Estimates from a network trained on simulations for possibly hypothetical materials (not first-principles results)

We ran ML-r²SCAN on Pd$_{3}$Yb (Fm-3m, no. 225) and found that its lattice vibrational free energy at 50 K is 21 meV atom⁻¹.
We ran ML-r2SCAN+rVV10 with HSE06 band edges on an orthorhombic BaSi$_{2}$O$_{5}$ (100)/monoclinic Zn$_{2}$V$_{2}$O$_{7}$ (110) stack and found that its electron barrier from Zn$_{2}$V$_{2}$O$_{7}$ into BaSi$_{2}$O$_{5}$ is 4.0 eV.